Q: What does ML-r2SCAN with HSE06 band edges give for nitrogen incorporated on the oxygen sublattice (N_O) in ordered Hf0.875Ti0.125O2 (space group #1) (in the growth limit that most favours this defect) (remark: further charges may be stable)?
A: The formation energy ΔEf with the Fermi level at the center of the bandgap is 1.91 eV.

Q: What does ML-DFT (r2SCAN) give for one nitrogen and one hydrogen atom with their lattice sites swapped in C19H16N2O (space group #2) (charge: 0)?
A: The energy required to interchange two atoms on nearby lattice sites is 0.34 eV.